Formula & Method & Remark & Electron barrier from the first layer into the second [eV] \\
\hline
β-Al0.5In0.5GaO3/β-Al0.25In0.25Ga1.5O3 on β-Ga2O3(001) & an ML model of a dielectric-dependent hybrid + SOC & this method failed a lab check & 0.1 \\
Ba$_{x}$Sr$_{1-x}$HfO$_{3}$ (x = 0.5)/barium titanate interface, pseudomorphic on PbSnO$_{3}$(001) & an ML model of a dielectric-dependent hybrid + SOC & this method failed a lab check & -2.1 \\
LaGa$_{x}$Sc$_{1-x}$O$_{3}$ (x = 0.75)/YGa$_{x}$Lu$_{1-x}$O$_{3}$ (x = 0.75) interface, pseudomorphic on NdScO$_{3}$(001) & an ML model of a dielectric-dependent hybrid + SOC & this method failed a lab check & -0.4 \\
β-Al$_{x}$In$_{1-x}$GaO$_{3}$ (x = 0.5)/β-(Al$_{x}$Ga$_{1-x}$)$_{2}$O$_{3}$ (x = 0.125) interface, pseudomorphic on β-Al$_{0.25}$In$_{0.25}$Ga$_{1.5}$O$_{3}$(010) & an ML model of a dielectric-dependent hybrid + SOC & this method failed a lab check & 0.3 \\
β-(In$_{x}$Ga$_{1-x}$)$_{2}$O$_{3}$ (x = 0.25)/β-Al$_{1.25}$In$_{0.25}$Ga$_{0.5}$O$_{3}$ interface, pseudomorphic on β-Al$_{0.5}$Ga$_{1.5}$O$_{3}$($\bar{2}$01) & an ML model of a dielectric-dependent hybrid + SOC & this method failed a lab check & 1.0 \\
Sr$_{x}$Pb$_{1-x}$HfO$_{3}$ (x = 0.5)/Sr$_{x}$Pb$_{1-x}$TiO$_{3}$ (x = 0.5) interface, pseudomorphic on Sr$_{0.5}$Pb$_{0.5}$TiO$_{3}$(001) & an ML model of a dielectric-dependent hybrid + SOC & this method failed a lab check & -1.2 \\
Sr$_{x}$Pb$_{1-x}$TiO$_{3}$ (x = 0.5)/sodium antimonate interface, pseudomorphic on BiGa$_{0.75}$Sc$_{0.25}$O$_{3}$(001) & an ML model of a dielectric-dependent hybrid + SOC & this method failed a lab check & -1.2 \\
β-(Al$_{x}$Ga$_{1-x}$)$_{2}$O$_{3}$ (x = 0.625)/β-Ga$_{2}$O$_{3}$ interface, pseudomorphic on β-Ga$_{2}$O$_{3}$(001) & an ML model of a dielectric-dependent hybrid + SOC & this method failed a lab check & -1.1 \\
β-In0.25Ga1.75O3/β-Al1.5In0.5O3 on β-Al0.25In0.5Ga1.25O3(−201) & an ML model of a dielectric-dependent hybrid + SOC & this method failed a lab check & 1.0 \\
LaAl0.5Sc0.5O3/Ba0.5Sr0.5TiO3 on NaNbO3(001) & an ML model of a dielectric-dependent hybrid + SOC & this method failed a lab check & -2.9 \\
Ca0.5Pb0.5HfO3/Ba0.5Sr0.5Zr0.75Sn0.25O3 on Ba0.5Ca0.5ZrO3(001) & an ML model of a dielectric-dependent hybrid + SOC & this method failed a lab check & 0.1 \\
bismuth scandate/CaZr$_{x}$Ti$_{1-x}$O$_{3}$ (x = 0.5) interface, pseudomorphic on SrZr$_{0.5}$Sn$_{0.5}$O$_{3}$(001) & an ML model of a dielectric-dependent hybrid + SOC & this method failed a lab check & 0.2 \\
lead hafnate/lead zirconate interface, pseudomorphic on Ba$_{0.5}$Pb$_{0.5}$TiO$_{3}$(001) & an ML model of a dielectric-dependent hybrid + SOC & this method failed a lab check & 0.2 \\
potassium tantalate/AgTa$_{x}$Nb$_{1-x}$O$_{3}$ (x = 0.25) interface, pseudomorphic on KTaO$_{3}$(001) & an ML model of a dielectric-dependent hybrid + SOC & this method failed a lab check & -0.5 \\
SrHf0.5Ti0.5O3/PbHf0.25Ge0.75O3 on CaSnO3(001) & an ML model of a dielectric-dependent hybrid + SOC & this method failed a lab check & -0.7 \\
Ba$_{0.5}$Sr$_{0.5}$Hf$_{0.75}$Ti$_{0.25}$O$_{3}$/potassium tantalate interface, pseudomorphic on Sr$_{0.5}$Ca$_{0.5}$HfO$_{3}$(001) & an ML model of a dielectric-dependent hybrid + SOC & this method failed a lab check & -0.8 \\
lead metastannate/K$_{x}$Na$_{1-x}$SbO$_{3}$ (x = 0.5) interface, pseudomorphic on PbTiO$_{3}$(001) & an ML model of a dielectric-dependent hybrid + SOC & this method failed a lab check & -2.1 \\
LaGa0.75Sc0.25O3/K0.5Ag0.5TaO3 on La0.5Bi0.5ScO3(001) & an ML model of a dielectric-dependent hybrid + SOC & this method failed a lab check & -2.5 \\
La$_{0.5}$Bi$_{0.5}$Al$_{0.75}$Sc$_{0.25}$O$_{3}$/Ba$_{x}$Pb$_{1-x}$SnO$_{3}$ (x = 0.5) interface, pseudomorphic on PbTiO$_{3}$(001) & an ML model of a dielectric-dependent hybrid + SOC & this method failed a lab check & -1.4 \\
lead titanate/lead hafnate interface, pseudomorphic on BaSn$_{0.5}$Ge$_{0.5}$O$_{3}$(001) & an ML model of a dielectric-dependent hybrid + SOC & this method failed a lab check & 0.7 \\
strontium hafnate/lanthanum scandate interface, pseudomorphic on Ba$_{0.5}$Ca$_{0.5}$SnO$_{3}$(001) & an ML model of a dielectric-dependent hybrid + SOC & this method failed a lab check & 0.3 \\
β-Ga$_{2}$O$_{3}$/β-Al$_{0.75}$In$_{0.5}$Ga$_{0.75}$O$_{3}$ interface, pseudomorphic on β-Al$_{0.75}$In$_{0.5}$Ga$_{0.75}$O$_{3}$(010) & an ML model of a dielectric-dependent hybrid + SOC & this method failed a lab check & 0.1 \\
sodium niobate/lead zirconate interface, pseudomorphic on GdScO$_{3}$(001) & an ML model of a dielectric-dependent hybrid + SOC & this method failed a lab check & 0.8 \\
potassium tantalate/K$_{0.5}$Ag$_{0.5}$Ta$_{0.75}$Sb$_{0.25}$O$_{3}$ interface, pseudomorphic on BaSnO$_{3}$(001) & an ML model of a dielectric-dependent hybrid + SOC & this method failed a lab check & 0.1 \\
β-(In$_{x}$Ga$_{1-x}$)$_{2}$O$_{3}$ (x = 0.25)/β-(Al$_{x}$In$_{1-x}$)$_{2}$O$_{3}$ (x = 0.75) interface, pseudomorphic on β-Al$_{1.5}$In$_{0.5}$O$_{3}$(001) & an ML model of a dielectric-dependent hybrid + SOC & this method failed a lab check & 1.1 \\
silver niobate/potassium niobate interface, pseudomorphic on PrScO$_{3}$(001) & an ML model of a dielectric-dependent hybrid + SOC & this method failed a lab check & 0.0 \\
Ba$_{x}$Ca$_{1-x}$HfO$_{3}$ (x = 0.5)/BiGaO$_{3}$ interface, pseudomorphic on SrTiO$_{3}$(001) & an ML model of a dielectric-dependent hybrid + SOC & this method failed a lab check & -1.5 \\
K$_{0.5}$Na$_{0.5}$Ta$_{0.25}$Nb$_{0.75}$O$_{3}$/lanthanum scandate interface, pseudomorphic on BaSn$_{0.5}$Ge$_{0.5}$O$_{3}$(001) & an ML model of a dielectric-dependent hybrid + SOC & this method failed a lab check & 3.0 \\
β-Al$_{x}$In$_{1-x}$GaO$_{3}$ (x = 0.5)/β-(Al$_{x}$Ga$_{1-x}$)$_{2}$O$_{3}$ (x = 0.25) interface, pseudomorphic on β-Al$_{0.5}$In$_{0.5}$GaO$_{3}$(001) & an ML model of a dielectric-dependent hybrid + SOC & this method failed a lab check & 0.3 \\
LaAl0.25Lu0.75O3/KNbO3 on SrTiO3(001) & an ML model of a dielectric-dependent hybrid + SOC & this method failed a lab check & -3.9 \\
Ba$_{x}$Ca$_{1-x}$TiO$_{3}$ (x = 0.5)/KTa$_{x}$Nb$_{1-x}$O$_{3}$ (x = 0.5) interface, pseudomorphic on SrTiO$_{3}$(001) & an ML model of a dielectric-dependent hybrid + SOC & this method failed a lab check & -0.4 \\
KNbO3/LaAlO3 on CaZr0.5Ge0.5O3(001) & an ML model of a dielectric-dependent hybrid + SOC & this method failed a lab check & 2.6 \\